Rough figures, taken from calculations and perturbed at random.

Checked the approximate HSE06 complex binding energy (neutral defects, positive means attraction) for a complex of a tin-for-indium substitution and a carbon-for-arsenic substitution in CuAu-I ordered In0.5Ga0.5As (P-4m2, modeled as an ordered alloy) and got about 1.47 eV.
Note on a complex of a gallium vacancy and a sulfur-for-nitrogen substitution in α-gallium(III) nitride (remark: S_N–v_Ga can rearrange into a lower defect): complex binding energy (EF at the VBM, positive means attraction) with approximate HSE06 is about 1.02 eV.
Approximate HSE06 | a complex of an oxygen interstitial and bismuth on a lattice site in diamond-cubic germanium (Fd-3m) | complex binding energy (neutral defects, positive means attraction) | about 0.0 eV
Checked the approximate PBE0 charge-state transition level (+/−) referenced to the VBM for a complex of a hydrogen interstitial and a zinc vacancy in IGZO (P2/m, modeled as an ordered alloy) (remark: the host may rearrange around v_Zn–H_i(+1)) and got about 1.1 eV.
The table lists the approximate r²SCAN strongest segregation energy for rhodium containing dissolved zinc at 450 kelvin as about -0.53 eV.
